Surrogate-model predictions

Calculations on the complex formed by a substitutional Ta impurity at the La site and a substitutional Ga impurity at the O site in hexagonal lanthanum oxide in P-3m1 with surrogate HSE06 yield a binding energy (positive if they attract) (Ga_O(+1) + Ta_La(+2) → Ga_O–Ta_La(+3)) of 1.09 eV.

Calculations on the complex formed by Be at an interstitial site and a substitutional Cl impurity at the Se site in 2H-tungsten diselenide with ML-predicted HSE06 yield a binding energy (positive if they attract) (Fermi level at the valence band's top) of -0.8 eV.

With ML-estimated HSE06, we obtain for the complex formed by Cr at an interstitial site and a substitutional Sn impurity at the Si site in alpha-quartz silica a binding energy (positive if they attract) (Sn_Si(0) + Cr_i(+2) → Sn_Si–Cr_i(+2)) of 0.38 eV.

With ML-predicted HSE06, we obtain for the complex formed by a substitutional Y impurity at the Zr site and a substitutional Ga impurity at the O site in monoclinic zirconia in P2_1/c a binding energy (positive if they attract) (Ga_O(+3) + Y_Zr(-1) → Ga_O–Y_Zr(+2)) of 0.95 eV.